{"formula": "La-doped Mo at 800 K", "xc": "ML-r²SCAN", "grain boundary segregation free energy [eV]": -2.1}
{"formula": "Pb-doped Pt at 900 K", "xc": "ML-r²SCAN", "grain boundary segregation free energy [eV]": -0.5}
{"formula": "O-doped Pt at 650 K", "xc": "ML-r²SCAN", "grain boundary segregation free energy [eV]": -0.5}
{"formula": "Ti in Ni at 600 K", "xc": "ML-r²SCAN", "grain boundary segregation free energy [eV]": -0.4}
{"formula": "I-doped Cu at 750 K", "xc": "ML-r²SCAN", "grain boundary segregation free energy [eV]": -1.3}
{"formula": "Sb in an hcp Co matrix (T = 650 K)", "xc": "ML-r²SCAN", "grain boundary segregation free energy [eV]": -0.6}
{"formula": "Sb-doped Ru at 550 K", "xc": "ML-r²SCAN", "grain boundary segregation free energy [eV]": -0.8}
{"formula": "Br-doped Ni at 750 K", "xc": "ML-r²SCAN", "grain boundary segregation free energy [eV]": -1.2}
{"formula": "F-doped Pt at 700 K", "xc": "ML-r²SCAN", "grain boundary segregation free energy [eV]": -0.6}
{"formula": "Tl in Ag at 800 K", "xc": "ML-r²SCAN", "grain boundary segregation free energy [eV]": -0.2}
{"formula": "Os-doped Mo at 700 K", "xc": "ML-r²SCAN", "grain boundary segregation free energy [eV]": -0.9}
{"formula": "W in Al at 700 K", "xc": "ML-r²SCAN", "grain boundary segregation free energy [eV]": -0.4}